Neural-network predictions (not simulated directly)

[ML-r2SCAN] Ba2 Cs2 O3 in P21/c, temperature: 300: lattice contribution to the thermal conductivity at 300 K (directional average, single isotope per element, r2SCAN + BTE) = 0.65 W/m·K
[ML-r2SCAN] crystalline Al3Re on amorphous HfSiO4 with 2 O/nm² between them (remark: a learned potential made the glass; this method failed a lab check): eWF = 4.08 eV
[ML-HSE06] Cr2 Nb1 O9 Sr3 in P-3m1: estimated band-gap energy = 0.17 eV
[ML-r2SCAN] Zn0.62Sn0.2Mg0.18O1.2 glass (remark: a learned potential made the glass): dielectric constant κ (static) = 13.1
[ML-r2SCAN+rVV10 with HSE06 band edges] PtGe2(110) deposited on K2Se3(110) (remark: this method failed a lab check): n-type Schottky barrier height = 0.59 eV
[ML-r2SCAN] In0.5Zn0.29Ti0.21O1.46 glass (remark: a learned potential made the glass): dielectric constant κ (static) = 18.1
[ML-HSE06] Cd4TeSeS2 in I-42m, F on S's site (remark: further charges may be stable): (+1/0) thermodynamic transition level above the valence band edge = 1.61 eV
[ML-HSEsol] SrZrV2O8 in P-3m1: estimated band-gap energy = 4.51 eV
[ML-HSE06 + SOC] Al0.1875Ga0.8125Sb/InAs heterostructure on a (001) In0.625Ga0.375As substrate (remark: this method failed a lab check): Ev(first layer) - Ev(second layer) = 0.61 eV
[ML-r2SCAN+rVV10] amorphous Si54Al24Y22 oxynitride with 42% N (remark: a learned potential made the glass): per-atom formation energy = -2.39 eV atom⁻¹
[ML-r2SCAN] Ag2 Sc7 Se2 in Imm2: plasma frequency = 2.09 eV
[ML-HSE06] Ge1 Mn1 Pd5 in P63/mmc: estimated band-gap energy = 0.00 eV
[ML-HSE06 + SOC] Al0.4375Ga0.5625As/In0.1875Al0.8125As0.25Sb0.75 heterostructure on a (001) GaAs0.875Sb0.125 substrate (remark: this method failed a lab check): Ev(first layer) - Ev(second layer) = -0.81 eV
[ML-r2SCAN0] Cs1 Hf6 K7 S18 in P21/c: optical dielectric constant = 4.18
[ML-r2SCAN] Ga1 Zn6 Zr1 in C2/m: estimated band-gap energy = 0.00 eV
[ML-r2SCAN+rVV10] Si0.35B0.27Al0.24Ti0.14O1.745 glass (remark: a learned potential made the glass): elastic modulus = 64 GPa
[ML-r2SCAN] Ca3 Mg2 O5 Pt5 Sr5 in Amm2: plasma frequency = 2.11 eV
[ML-HSE06 + SOC] ZnSe/ZnSe0.9375Te0.0625 heterostructure on a (001) Al0.9375Ga0.0625As substrate (remark: this method failed a lab check): Ec(second layer) - Ec(first layer) = 0.00 eV
[ML-HSE06] Li1 Rh1 S2 (0001) in R-3m, from the bulk band edges: ionization potential (IP) = 4.11 eV
[ML-r2SCAN+rVV10 with HSE06 band edges] Ag(111) deposited on BeP2(11-1) (remark: this method failed a lab check): n-type Schottky barrier height = 0.84 eV
[ML-HSE06] C6 Co1 N6 Pr1 (11-22) in P63/mmc, from the bulk band edges (remark: 4f levels left out): ionization potential (IP) = 7.73 eV
[ML-r2SCAN] Nb2Ga in I4/mcm: estimated band-gap energy = 0.00 eV
[ML-r2SCAN+rVV10] Rb2 S6 Sc2 Sn1 (11-1) in C2/m: γ_surf = 0.45 J m⁻²
[ML-r2SCAN+rVV10] C3H5N2O4PZn in P21/c: electron effective mass m* = 6.7 m₀